Surrogate-model predictions

crystal & symmetry & case & method & remark & (2-/3-) charge transition level above the VBM [eV] \\
\hline
disilicon dinitride oxide & Cmc21 & F_O-Ni_Si associate & estimated hybrid DFT (HSE06) & shallow levels aren't counted & 5.74 \\